Properties predicted by machine learning for known or invented materials.

Compound; Method; Remark; Unrelaxed work of separation [J/m²]
amorphous Al2O3 with a Lu3Pb metal gate; ML-DFT (r2SCAN); a learned potential made the glass; 2.97